Estimates for ideal, clean interfaces

Task: estimate the estimated r2SCAN+rVV10 result for a film of cubic Ca(111) on hexagonal Ni3N(0001).
Answer: work of separation 3.2 J/m²

Task: estimate the estimated r2SCAN+rVV10 result for a film of CrB-type NiB(010) on trigonal BaZnO2(10-10) (remark: this method failed a lab check: work of separation).
Answer: work of separation 1.3 J/m²